Sc2LaS4 (Pnma, #62) | ML-DFT (r2SCAN) | estimated energy gap 0.00 eV
SnCrTa(1 1 1) slab (F-43m, #216) | ML-DFT (r2SCAN) | WF 4.23 eV
RhBiF6 (R-3, #148) | ML-DFT (r2SCAN) | hole effective mass 5.7 mₑ
BiBa2F8 (Imm2, #44) | ML-DFT (r2SCAN) | electron effective mass 2.15 mₑ
Ca3Tl4F10 (I4/mmm, #139) | ML-DFT (r2SCAN) (remark: without LO-TO splitting) | highest Γ-point phonon frequency 443 1/cm
Tl4SeSO6 (P2221, #17) | ML-DFT (r2SCAN) | ε_∞ (r2SCAN) 4.24
amorphous SiO2/HfO2 with an oxide layer of 75% Eu and 25% Ga | ML-DFT (r2SCAN) (remark: a learned potential made the glass; this method failed a lab check; the HfO2 is largely crystalline) | ΔV_T -0.326 V
Al(001) on Pt2Si(101) (ThH2 structure) | ML-r2SCAN+rVV10 (remark: this method failed a lab check) | W_sep 2.89 J/m2
PuMg2Sb2 (C2/m), (20-1) surface | ML-r2SCAN+rVV10 | WF 3.25 eV
AlScCO (R-3m, #166) | ML-DFT (r2SCAN) | high-frequency relative permittivity 7.63
amorphous SiO2/HfO2 with an oxide layer of 75% Ge and 25% Tc | ML-DFT (r2SCAN) (remark: a learned potential made the glass; this method failed a lab check; the HfO2 is largely crystalline) | ΔV_T -0.177 V
orthorhombic RuB2(110)/cubic HfPdSn(110) Schottky contact | ML-r2SCAN+rVV10 with HSE06 band edges (remark: this method failed a lab check) | n-SBH 0.12 eV
amorphous Ga–Sb–Se (26 at.% Ga, 14 at.% Sb and 60 at.% Se) | ML-r2SCAN+rVV10 (remark: a learned potential made the glass) | density 4.90 g/cm3
In6Sr2RaO12 (P-6, #174) | ML-DFT (r2SCAN) | bulk modulus B_0 141 GPa
MoNdO4Br (P-1, #2), substitutional Au on the O site (Au_O) | ML-DD-RSH-CAM (remark: further charges may be stable; 4f levels left out) | (0/−1) CTL above the VBM 2.72 eV
amorphous silicon lanthanum aluminum oxide (La/(Si+La+Al) = 0.1, Al/(Si+La+Al) = 0.04) | ML-r2SCAN+rVV10 (remark: a learned potential made the glass) | E 65 GPa